Surrogate-model predictions

At the ML-predicted r2SCAN+rVV10 level, an Al(100) [Fm-3m]/Co2AlSi2(0001) [P-3m1] junction shows an ideal work of separation of 2.23 J/m^2.

At the ML-predicted r2SCAN+rVV10 level, an Ag(100) [Fm-3m]/ZrB2(0001) [P6/mmm] junction shows an ideal work of separation of 3.21 J/m^2.

At the ML-predicted r2SCAN+rVV10 level, P63/mmc Cd(0001) on I-42d ZnGeP2(110) (remark: this method failed a lab check: work of separation) shows an ideal work of separation of 0.9 J/m^2.

According to ML-predicted r2SCAN+rVV10, an YAg(110) [Pm-3m]/InGaN2(010) [Pmc21] [wurtzite (10-10)] junction (remark: this method failed a lab check: work of separation) has an ideal work of separation of 2.92 J/m^2.

According to ML-predicted r2SCAN+rVV10, R-3m SmSI(0001) on P41212 TeO2(110) has an ideal work of separation of 0.18 J/m^2.

According to ML-predicted r2SCAN+rVV10, a Nb5Se4(110) [I4/m]/NaHF2(01-12) [R-3m] junction (remark: this method failed a lab check: work of separation) has an ideal work of separation of 0.4 J/m^2.

At the ML-predicted r2SCAN+rVV10 level, a Cu2SnTe3(010) [Imm2]/Mg2Si(110) [Fm-3m] junction (remark: this method failed a lab check: work of separation) shows an ideal work of separation of 1.25 J/m^2.

According to ML-predicted r2SCAN+rVV10, a MnTe(0001) [P63/mmc]/InSe(0001) [P-6m2] junction has an ideal work of separation of 0.25 J/m^2.

At the ML-predicted r2SCAN+rVV10 level, a CoSi2(111) [Fm-3m]/BiFeO3(11-20) [R3c] junction (remark: this method failed a lab check: work of separation) shows an ideal work of separation of 2.03 J/m^2.

According to ML-predicted r2SCAN+rVV10, Pnma ThS2(001) on I4/mmm Ba2PbO4(001) has an ideal work of separation of 1.6 J/m^2.

According to ML-predicted r2SCAN+rVV10, a ZnGeO3(0001) [R-3]/Ag2BaS2(0001) [P-3m1] junction has an ideal work of separation of 0.84 J/m^2.

According to ML-predicted r2SCAN+rVV10, an InBi(001) [P4/nmm]/TiSe(10-10) [P63/mmc] junction has an ideal work of separation of 0.46 J/m^2.

According to ML-predicted r2SCAN+rVV10, a SrSnO3(010) [Pnma]/LaCuOS(102) [P4/nmm] junction has an ideal work of separation of 1.47 J/m^2.

According to ML-predicted r2SCAN+rVV10, Fm-3m Co(100) on I4/mmm OsAl2(001) (remark: this method failed a lab check: work of separation) has an ideal work of separation of 3.23 J/m^2.

According to ML-predicted r2SCAN+rVV10, P-62m Pd2Ge(10-10) on Pm-3m HfRu(110) has an ideal work of separation of 3.88 J/m^2.

According to ML-predicted r2SCAN+rVV10, an YPd3(100) [Pm-3m]/Ba5Ta4O15(0001) [P-3m1] junction (remark: this method failed a lab check: work of separation) has an ideal work of separation of 1.07 J/m^2.

At the ML-predicted r2SCAN+rVV10 level, the Li2SiO3(100)–Pb(111) interface (remark: this method failed a lab check: a work of adhesion's change between two substrates) shows an ideal work of separation of 0.28 J/m^2.

At the ML-predicted r2SCAN+rVV10 level, P4/mmm MnGa(001) on Fm-3m TbN(100) (remark: this method failed a lab check: work of separation) shows an ideal work of separation of 2.45 J/m^2.

According to ML-predicted r2SCAN+rVV10, a Pt2Ge(10-11) [P-62m]/BaTe2(112) [I4/mcm] junction (remark: this method failed a lab check: work of separation) has an ideal work of separation of 1.37 J/m^2.

According to ML-predicted r2SCAN+rVV10, a TiH2(101) [I4/mmm]/YGa2(0001) [P6/mmm] junction has an ideal work of separation of 1.97 J/m^2.

At the ML-predicted r2SCAN+rVV10 level, a K2PtCl6(100) [Fm-3m]/HgI2(001) [P42/nmc] junction shows an ideal work of separation of 0.13 J/m^2.

At the ML-predicted r2SCAN+rVV10 level, a TiB2(0001) [P6/mmm]/Ir2Si(010) [Pnma] junction shows an ideal work of separation of 6.14 J/m^2.

According to ML-predicted r2SCAN+rVV10, a Hf5Si3(0001) [P63/mcm]/C(111) [Fd-3m] junction (remark: this method failed a lab check: work of separation) has an ideal work of separation of 4.8 J/m^2.

At the ML-predicted r2SCAN+rVV10 level, a BaMgF4(010) [Cmc21]/KF(100) [Fm-3m] junction shows an ideal work of separation of 0.35 J/m^2.

At the ML-predicted r2SCAN+rVV10 level, a ThO2(110) [Fm-3m]/MgAl2O4(110) [Fd-3m] junction shows an ideal work of separation of 1.53 J/m^2.

According to ML-predicted r2SCAN+rVV10, Pnma SrRuO3(010) on Pnma Na2S5(001) (remark: this method failed a lab check: work of separation) has an ideal work of separation of 0.98 J/m^2.

At the ML-predicted r2SCAN+rVV10 level, a V3B4(001) [Immm]/Co(111) [Fm-3m] junction shows an ideal work of separation of 4.91 J/m^2.

At the ML-predicted r2SCAN+rVV10 level, Pm-3m CoGa(110) on R-3 Mo3Te4(10-11) shows an ideal work of separation of 1.12 J/m^2.

At the ML-predicted r2SCAN+rVV10 level, Pnma PbCl2(101) on Fm-3m MgO(100) shows an ideal work of separation of 0.35 J/m^2.

According to ML-predicted r2SCAN+rVV10, the K-terminated KMgF3(001)–Ce(111) interface (remark: this method failed a lab check: a work of adhesion's change between two substrates) has an ideal work of separation of 0.63 J/m^2.

According to ML-predicted r2SCAN+rVV10, P63/mmc NiSb(10-11) on Fm-3m YSb(100) has an ideal work of separation of 1.58 J/m^2.

According to ML-predicted r2SCAN+rVV10, a TaAs(001) [I41md]/CaMg2Bi2(0001) [P-3m1] junction (remark: this method failed a lab check: work of separation) has an ideal work of separation of 1.92 J/m^2.